Estimates, from a fitted model

# ML-estimated formation enthalpy per atom [eV atom⁻¹]; ML-estimated highest phonon frequency [cm⁻¹]; ML-estimated room-temperature thermal conductivity [W/(m K)]; ML-estimated bulk modulus [GPa]; ML-estimated Young modulus [GPa]
Lu5Rh4 intermetallic (Pnma) -0.9 193 29.7 110 100
zirconium praseodymium carbide Zr0.97Pr0.03C0.94 -1.0 506 28.5 220 383
Pr3Cu2Sb3O14 -2.3 749 3.10 140 167
strontium telluride SrTe2 -1.3 174 1.42 36 51
tungsten nitride W8N7 -0.25 493 33.7 390 443
rubidium nickel fluoride RbNi2F5 (Imma) -2.5 550 2.80 65 82
Gd4As3 -1.4 203 2.09 75 95
copper lithium holmium sulfide Cu0.1Li0.9HoS2 -2.0 359 1.51 58 85